The numbers that follow are not calculations or measurements: all are machine-learned estimates of what the specified method would give. Some random noise has been added.

For reference, the ML-predicted HSE06 pairing energy for neutral defects (energy released on pairing) for Cd on Si's site next to Co on Si's site in diamond cubic Si (Fd-3m) is 0.4 eV.
Property: pair binding energy (neutral defects, energy cost of separating the pair); system: the fluorine-scandium pair (F$_{\mathrm{Ge}}$–Sc$_{\mathrm{Si}}$) in zinc-blende Si$_{0.5}$Ge$_{0.5}$ (ordered alloy); ML-predicted HSE06 value: 3.7 eV.
For Br on S's site next to Y on W's site in 2H-WS2 (P63/mmc), the pair binding energy (neutral pair from neutral constituents, energy released on pairing) at the ML-predicted HSE06 level of theory is 1.62 eV.
For a-Al0.5Ca0.5O0.91N0.23 on Si3Ge (001) with the Sn_Si substitutional defect at the interface (remark: an idealized interface; a learned potential made the glass), the interface segregation energy (lowest-energy interface site minus semiconductor bulk site) at the ML-predicted r2SCAN level of theory is 0.14 eV.
For the complex formed by substitutional zirconium on the silicon site and substitutional nickel on the silicon site in zinc-blende Si0.5Ge0.5 (F-43m, alloy in an ordered configuration), the Eb for neutral pair from neutral constituents (positive if bound) expected from ML-predicted HSE06 is about 1.12 eV.
Checked the ML-predicted HSE06 binding energy (positive if they attract) (between neutral defects) for B on Mo's site next to Ru on Mo's site in 2H-MoS2 (P63/mmc) and got 1.07 eV.
This section concerns an interface between Ca5Ge3 and Si (001) containing the Cr interstitial (remark: an idealized interface), whose segregation energy (minimum dopant energy over interface sites minus its energy within the semiconductor) in ML-predicted r2SCAN is -1.5 eV.
ML-predicted HSE06 binding energy (positive if they attract) (between neutral defects) for a complex of H at a substitutional site and interstitial vanadium in germanium: 2.74 eV.
Entry for H on Si's site next to Zr on Si's site in zinc-blende SiGe (F-43m, an ordered alloy): ML-predicted HSE06 association energy (neutral pair from neutral constituents, isolated defects minus complex) = about 1.9 eV.
The relaxed work of separation that ML-predicted r²SCAN+rVV10 assigns to Cu (111) deposited over Mg at 2/3 monolayer coverage on Ta-terminated tungsten carbide-structured TaN (0001) (remark: this method has passed no lab check, and failed one on pairs that react) is 2.9 J/m2.
Q: What is the ML-predicted r2SCAN best-site segregation energy (interface minus semiconductor interior) for the Sb_Si substitutional defect at the buried interface of CaAl2 (relaxed from COD 1010450)-covered Si (111) (remark: an idealized interface)? A: -1.19 eV.
We report the ML-predicted HSE06 binding energy (positive if they attract) (between neutral defects) for Cr on Ge's site next to Pt on Ge's site in diamond-cubic Ge (Fd-3m) as 0.5 eV.
Applied to an interstitial F atom at the interface of NiSi2 (fluorite type) on Ge (001) (remark: an idealized interface), ML-predicted r2SCAN gives the interface segregation energy (lowest-energy interface site minus semiconductor bulk site) as -0.4 eV.
Entry for one Cl atom in an interstitial position at an interface site in the NbCr2/Si (111) stack (remark: an idealized interface): ML-predicted r2SCAN segregation energy (negative when the best interface site is more stable than a site inside the semiconductor) = -3.4 eV.
